Surrogate-model predictions

CaCN2(01-12) covered by RuAl(110) by estimated r2SCAN+rVV10 (remark: this method failed a lab check: work of separation) → ideal work of separation (W_sep) 0.9 J/m²
Fm-3m LaBi(100) on Fd-3m LaRh2(111) by estimated r2SCAN+rVV10 → ideal work of separation (W_sep) 1.6 J/m²
RbTmO2(10-11) covered by Ti3B4(001) by estimated r2SCAN+rVV10 (remark: this method failed a lab check: work of separation) → ideal work of separation (W_sep) 1.2 J/m²
Nb2O5(111) covered by tetragonal ZrO2(100) by estimated r2SCAN+rVV10 → ideal work of separation (W_sep) 1.7 J/m²
TaAs2(10-1) covered by HfB2(10-11) by estimated r2SCAN+rVV10 → ideal work of separation (W_sep) 2 J/m²
La2Hf2O7(110) covered by PrMg(110) by estimated r2SCAN+rVV10 (remark: this method failed a lab check: work of separation) → ideal work of separation (W_sep) 0.9 J/m²
Pm-3m VRh3(100) on Fm-3m Al(100) by estimated r2SCAN+rVV10 → ideal work of separation (W_sep) 5.2 J/m²
KDyS2(0001) covered by Zr5Te6(11-20) by estimated r2SCAN+rVV10 (remark: this method failed a lab check: work of separation) → ideal work of separation (W_sep) 0.3 J/m²
P63/mmc Ru(10-11) on R-3 ZnSnF6(01-12) by estimated r2SCAN+rVV10 (remark: this method failed a lab check: work of separation) → ideal work of separation (W_sep) 0.7 J/m²
ThGe(100) covered by V5Si3(100) by estimated r2SCAN+rVV10 → ideal work of separation (W_sep) 2.9 J/m²
ScS(100) covered by Ti2N(210) by estimated r2SCAN+rVV10 → ideal work of separation (W_sep) 1.8 J/m²
Ag(001) on N-ended TaN(11−21) (ε-TaN structure) by estimated r2SCAN+rVV10 (remark: this method has passed no lab check, and failed one on pairs that react) → separation work 1.7 J/m²
Fm-3m Ir(110) on Pnnm PtO2(010) by estimated r2SCAN+rVV10 (remark: this method failed a lab check: work of separation) → ideal work of separation (W_sep) 3.4 J/m²
RuAl(110) in contact with LaPO4(010) by estimated r2SCAN+rVV10 (remark: this method failed a lab check: a work of adhesion's change between two substrates) → separation work 0.7 J/m²
Pm-3m FeNi3(110) on I4/mmm In(101) by estimated r2SCAN+rVV10 → ideal work of separation (W_sep) 2.9 J/m²
hexagonal CdSe(10-10) covered by LiPd(10-11) by estimated r2SCAN+rVV10 (remark: this method failed a lab check: work of separation) → ideal work of separation (W_sep) 1.4 J/m²
PrB6(111) covered by monoclinic MoO2(100) by estimated r2SCAN+rVV10 → ideal work of separation (W_sep) 1.8 J/m²
Na(110) in contact with LaScO3(001) by estimated r2SCAN+rVV10 (remark: this method failed a lab check: a work of adhesion's change between two substrates) → separation work 0.6 J/m²
CuAu(101) in contact with B-ended MgB2(0001) by estimated r2SCAN+rVV10 (remark: this method has passed no lab check, and failed one on pairs that react) → separation work 3.2 J/m²
tetragonal ZrO2(100) covered by Gd2BiO2(001) by estimated r2SCAN+rVV10 (remark: this method failed a lab check: work of separation) → ideal work of separation (W_sep) 2 J/m²
Cu3Au(111) covered by Ti2GaC(0001) by estimated r2SCAN+rVV10 → ideal work of separation (W_sep) 4.1 J/m²
Ag(001) in contact with ScN(001) by estimated r2SCAN+rVV10 (remark: this method failed its lab check) → separation work 1 J/m²
Nb3Sn(100) covered by NdPt2(110) by estimated r2SCAN+rVV10 → ideal work of separation (W_sep) 3.9 J/m²
VFeSb(100) covered by Co2MnSi(110) by estimated r2SCAN+rVV10 (remark: this method failed a lab check: work of separation) → ideal work of separation (W_sep) 3.1 J/m²